Values estimated by a neural network for materials that may not exist (not first-principles results).

When monoclinic MnKPO3F3 (P21/c) (300 K) is calculated with ML-r²SCAN+U, the monoisotopic lattice thermal conductivity is 0.98 W/mK.
When orthorhombic Zr3YNaCs8As8 (P222) (temperature: 300) is calculated with ML-r2SCAN, the mean κ_lat at 300 K with no phonon–isotope scattering (r2SCAN phonon BTE) is 0.41 W/mK.
When rhombohedral Bi2BaNa4 (R-3m) (300 K) is calculated with ML-r²SCAN+rVV10, the monoisotopic lattice thermal conductivity is 1.14 W/mK.
When orthorhombic InYSe3 (Cmc21) is calculated with ML-r²SCAN+rVV10, the mean κ_lat at 300 K with no phonon–isotope scattering (r2SCAN phonon BTE) is 3.14 W/mK.